Estimated by a model fitted to DFT

Si, vanadium on a lattice site next to a N interstitial defect
functional: surrogate hybrid DFT (HSE06)
pairing energy (Fermi energy at the valence band edge, energy cost of separating the pair): 0.49 eV